orthorhombic WVLiS₄ (Pmma)
functional: ML-r2SCAN
bulk modulus: 65 GPa

amorphous Sb₃₉Ag₆₁
functional: ML-r2SCAN with HSE06's shift
remark: a learned potential made the glass; this method failed a lab check
estimated Tauc gap: 1.0 eV

rhombohedral CdPoO₃ (R3̄)
functional: ML-PBE0
static dielectric constant: 24

face-centered cubic Pt(100) deposited on rhombohedral SrCN₂(011̄2)
functional: ML-r2SCAN+rVV10 with HSE06 band edges
remark: this method failed a lab check
electron barrier: 2.5 eV

amorphous 57.1ZrO₂–19Al₂O₃–23.8TiO₂ (mol%)
functional: ML-r2SCAN+rVV10
remark: a learned potential made the glass
formation energy: -3.5 eV/atom

triclinic Be₂Ra₅SbBr₁₆ (P1)
functional: ML-HSEsol
estimated band gap: 1.7 eV

amorphous 73.8ZnO–16.1In₂O₃–7.1HfO₂–3Al₂O₃ (mol%)
functional: ML-r2SCAN+rVV10
remark: a learned potential made the glass
formation energy: -1.9 eV/atom

triclinic V₅O₆ (P1̄)
functional: an ML model of an optimally tuned hybrid with spin-orbit coupling
estimated band gap: 1.1 eV

interface of InₓGa₁₋ₓP (x = 0.4375) with Al₀.₂₅Ga₀.₇₅As₀.₈₁₂₅Sb₀.₁₈₇₅, coherently strained to (001)-oriented GaAs
functional: ML-HSE06 with spin–orbit coupling
remark: this method failed a lab check
electron barrier from the first layer into the second: 0.0 eV

tetragonal TaBa₂Se₂S₂ (I4/mmm)
functional: ML-r2SCAN+rVV10
formation energy: -1.9 eV per atom

2L-CuSe₂Cl
functional: ML-r2SCAN+rVV10
remark: this method failed a lab check
work of separation: 0.28 J/m²

CdS(0001)/V₃Ir interface
functional: ML-r2SCAN with HSE06 band edges
remark: this method failed a lab check
electron barrier: -0.2 eV

ZnO(0001)/Er interface
functional: ML-r2SCAN
interface energy: -7.1 J/m²

Ag3ThS7 (Imm2)
functional: ML-r2SCAN+rVV10
mean electron effective mass: 0.6 electron masses

tetragonal Au₃Ir₂Cu₃Ga₆(1 0 3) surface (I4/mmm)
functional: ML-RPBE
adsorption energy of H by RPBE: -0.2 eV

amorphous 26.6Al₂O₃–49.4HfO₂–24.1SiO₂ (mol%)
functional: ML-r2SCAN+rVV10
remark: a learned potential made the glass
formation energy: -3.4 eV/atom

amorphous 39.5Y₂O₃–21.8Al₂O₃–38.7SiO₂ (mol%)
functional: ML-r2SCAN with HSE06's shift
remark: a learned potential made the glass; this method failed a lab check
estimated Tauc gap: 6.0 eV

trigonal Ti₄AlN₅ (P3m1)
functional: ML-r2SCAN
plasma frequency: 3.6 eV

monoclinic Ac₇Cs₃Se₁₂ (Cm)
functional: ML-r2SCAN+rVV10
mean electron effective mass: 0.7 electron masses

trigonal CuSiTe (P3̄m1)
functional: ML-r2SCAN+rVV10
formation energy: 0.0 eV per atom

cubic Sc₂Pd₃S₆ (I4̄3m), N_{S} center, at the allowed chemical potentials that minimize its formation energy
functional: ML-r2SCAN+rVV10 with HSE06 band edges
remark: further charges may be stable
formation energy with Fermi level in mid gap: 3.2 eV

AlP(110)/TiAl₃ interface
functional: ML-r2SCAN
interface energy: 1.2 J/m²

amorphous 47.3In₂O₃–30.5WO₃–16.8SnO₂–5.3Ga₂O₃ (mol%)
functional: ML-r2SCAN+rVV10
remark: a learned potential made the glass
Young's modulus: 94 GPa

monoclinic LaTeBr₇ (Pc)
functional: ML-r2SCAN+rVV10
mean electron effective mass: 2.3 electron masses

Ca5Bi3F (I4/mcm), Dy on Ca's site, in the growth that favours it most
functional: ML-r2SCAN+rVV10 with HSE06 band edges
remark: further charges may be stable
formation energy with Fermi level in mid gap: 0.2 eV

CaSiB2Os (Cmmm)
functional: ML-r2SCAN
remark: without LO-TO splitting
highest zone-center phonon frequency: 828 cm⁻¹

monoclinic Ga₃AlSeO₅ (P2₁)
functional: ML-r2SCAN
electronic permittivity by r2SCAN: 3.8

tetragonal zinc silicon phosphide (I4̄2d), Vac_{P} center
functional: ML-HSE06
remark: further charges may be stable
transition level above valence band (0/-1): 1.2 eV

triclinic zinc pyrophosphate(0 1 1) surface (P1̄), from the bulk band edges
functional: ML-r2SCAN
ionization potential: 8.4 eV

Aem2 Ta3S2(010) on I4/mmm Rb2CaH4(001)
functional: ML-r2SCAN+rVV10 with HSE06 band edges
remark: this method failed a lab check
electron barrier: 3.8 eV

orthorhombic In₂Ti₅Ge₂ (Cmce)
functional: ML-r2SCAN
estimated band gap: 0.0 eV

film of cubic SrO(100) on tetragonal MgF₂(100)
functional: ML-r2SCAN+rVV10 with HSE06 band edges
valence offset (film less substrate): 5.9 eV